Machine-learning estimates for materials that may not exist.

spinel Lu2MnSe4 | ML-DFT-HSE06 | estimated band gap: 2.17 eV
MnGeO [Pmn21, orthorhombic] | ML-DFT-HSE06 | estimated band gap: 0.00 eV
Sn2NbNi3Pb3 [Cc, monoclinic] | ML-DFT-HSE06 | estimated band gap: 0.00 eV
Cu2HgSiS4 [I-42m, tetragonal] | ML-DD-r2SCANH with spin-orbit coupling | estimated band gap: 1.53 eV